Provenance: each value below was estimated by a machine-learned model emulating the named method, and none was calculated or measured. Some random noise has been added.

The table lists the surrogate r2SCAN+rVV10 impurity-modified work of separation for N-terminated ε-TaN-type TaN(11-21) coated with Cr(110), with 8.6e14 boron atoms per square centimetre at the boundary (remark: this method has passed no lab check, and failed one on pairs that react) as about 3.0 J m⁻².
We consider a defect pair of a Sn-for-Y substitution and a Se-for-O substitution in cubic yttrium sesquioxide (Ia3̄), for which the surrogate HSE06 binding energy of the complex for neutral defects (energy released on pairing) is 0.60 eV.
In the case of an interface between Ru and SiGe(001) containing an extra nickel atom between lattice sites (remark: an idealized interface), the segregation energy per dopant atom from surrogate r2SCAN is -1.5 eV.
The value we adopt for the surrogate HSE06 E$_b$ (> 0 is attractive) for neutral pair from neutral constituents of the $\mathrm{Cl_{O}}$–$\mathrm{In_{Si}}$ center in zircon-type ZrSiO$_4$ is 6.3 eV.
Going by surrogate HSE06, the neutral-pair binding energy (positive when the pair is more stable than its separate neutral parts) for monolayer MoSe2 containing silicon on the Se sublattice and phosphorus occupying one Se site as nearest neighbours should be about 0.4 eV.
Our surrogate HSE06 estimate of the binding energy (positive if they attract) (between neutral defects) for the Bi_Si–Ag_i complex in diamond cubic silicon is about 0.3 eV.
For reference, the surrogate HSE06 pair binding energy (> 0 is attractive) for neutral defects for the cobalt interstitial complexed with oxygen-site bismuth in cassiterite (SnO2) is 0.0 eV.
In the case of the complex formed by a Cl atom occupying an O lattice site and interstitial Au in anatase (titanium(IV) oxide), the pair binding energy (neutral pair from neutral constituents, positive means attraction) from surrogate HSE06 is about 1.6 eV.
With surrogate r2SCAN, the interface segregation energy (lowest-energy interface site minus semiconductor bulk site) for an interface between Y and Si(110) containing a single antimony atom replacing Si (remark: an idealized interface) is -1.2 eV.
The pair dissociation energy (energy needed to split the neutral pair into isolated neutral defects) that surrogate HSE06 assigns to the nitrogen adatom immediately neighbouring an adsorbed silver atom in monolayer MoS2 is 1.2 eV.
Going by surrogate HSE06, the pair binding energy (neutral defects, > 0 is attractive) for interstitial Na next to interstitial O in monoclinic ZrO2 (P21/c) should be 2.5 eV.
